# Output of a DFT surrogate

| compound | symmetry | theory | Young's modulus (Y) [GPa] |
|---|---|---|---|
| Mg12Al3Zn3Cu4Rh2 | C2/c, no. 15 | ML-r²SCAN | 115 |
| NbRh2 | P6/mmm, no. 191 | ML-r²SCAN | 235 |
| C5H4 | P21/m | ML-r²SCAN+rVV10 | 18.0 |
| NbFe2PtPb2 | P21/c, no. 14 | ML-r²SCAN | 58 |
| Y2Ti6SnGe7Pd3Au2 | C2/m | ML-r²SCAN | 146 |
| Hf3Th3Sc6O10 | C2/m, no. 12 | ML-r²SCAN | 209 |
| Zn5Co5Sb | P3m1, no. 156 | ML-r²SCAN | 127 |
| CuBe2InSe4 | P21 | ML-r²SCAN | 92 |
| Sr2MnCu3AsP3 | P2/m, no. 10 | ML-r²SCAN | 109 |
| TbNi4Si | Cmmm, no. 65 | ML-r²SCAN | 203 |
| Y4Cu3 | I-43d, no. 220 | ML-r²SCAN | 45.2 |
| ZrCrPd2 | F-43m, no. 216 | ML-r²SCAN | 98 |
| ZrScTeN | P63/mmc, no. 194 | ML-r²SCAN | 206 |
| NaHgTeCl | Cm, no. 8 | ML-r²SCAN+rVV10 | 20.2 |
| KRbNaBiF7 | P1, no. 1 | ML-r²SCAN | 31.6 |
| MnTiGeO5 | P-1, no. 2 | ML-r²SCAN+U | 149 |
| Sr2AlO2Cl | R-3m | ML-r²SCAN | 65 |
| Sc2RuIn | P4/mmm, no. 123 | ML-r²SCAN | 136 |
| ordered Na0.75Li0.25RhF4 | C2/m, no. 12 | ML-r²SCAN | 52 |
| ordered RhZn2Ga0.5Al0.5 | P-6m2, no. 187 | ML-r²SCAN | 120 |
| La4Ti3O12 | P21/c, no. 14 | ML-r²SCAN | 175 |
| SrPd2Ag2 | Cm, no. 8 | ML-r²SCAN | 69 |
| RuTeSe | P21/c, no. 14 | ML-r²SCAN+rVV10 | 208 |
| TiTa4S4 | Cm, no. 8 | ML-r²SCAN | 175 |
| Y5As8Ir5Au2 | P4/mmm, no. 123 | ML-r²SCAN | 120 |
| AlTa7 | Ibam, no. 72 | ML-GGA-PBEsol | 162 |
| LaCu2P2 | I4/mmm, no. 139 | ML-r²SCAN | 109 |
| LaIn3S6 | P21/m | ML-r²SCAN+rVV10 | 76 |
| Ta9Si16Pt2Se3 | P-4m2, no. 115 | ML-r²SCAN | 229 |
| ScTiPaO6 | P42nm, no. 102 | ML-r²SCAN+U | 217 |
| CaHf2BeAl2Pd8 | P-4m2, no. 115 | ML-r²SCAN | 104 |
| MgCo2PN | Cmcm, no. 63 | ML-r²SCAN | 205 |